Predictions of a model fitted to DFT for known or invented materials (not first-principles results)

When Ca₂HfMg₂N₄ [Pnma, #62] is calculated with ML-HSE06, the static k value is 14.6.

When Bi₂Cu₃F₆O₆Sb₂ [P1̄, #2] is calculated with ML-r2SCAN, the m_h* is 6.8 mₑ.

When BiO₃Sb [P2₁/c, #14] is calculated with ML-r2SCAN, the electron effective mass is 0.81 mₑ.

We ran ML-r2SCAN on Al₃C₄ScSi [P3m1, #156] and found that its bulk modulus B is 183 GPa.